Surrogate-model predictions

- rhombohedral RbLuO2 (10-14) on perovskite LaRhO3 (001): ML-estimated r²SCAN+rVV10 work of separation 0.92 J/m²
- hexagonal GaS (0001) on cubic PbS (111): ML-estimated r²SCAN+rVV10 work of separation 0.19 J/m²